Approximate values from a learned model for possibly hypothetical materials

| Crystal | Symmetry | Functional | Unscreened plasma frequency [eV] |
|---|---|---|---|
| Mg2Sc6Zn4SnPd3 | Cm | ML-r2SCAN | 2.5 |
| Sc2TeP | Ima2 | ML-r2SCAN | 3.1 |